Surrogate-model predictions

1. bixbyite yttrium sesquioxide, Ti dopant on an Y site paired with a Se dopant on an O site: ML-HSE06 (remark: shallow levels aren't counted) charge-state transition level (+/3+) under the CBM 4.46 eV
2. hexagonal lanthanum sesquioxide, F interstitial defect paired with a C dopant on a La site: ML-estimated HSE06 (remark: shallow levels aren't counted) charge-state transition level (2+/3+) under the CBM 5.01 eV
3. α-Al2O3 (R-3c), Ga on O's site next to S on O's site: estimated HSE06 (remark: shallow levels aren't counted) charge-state transition level (+/3+) under the CBM 5.29 eV
4. polar orthorhombic hafnium(IV) oxide (Pca2_1, No. 29), Zr dopant on a Hf site paired with a W dopant on a Hf site: ML-estimated HSE06 (remark: shallow levels aren't counted) charge-state transition level (0/+) under the CBM 2.62 eV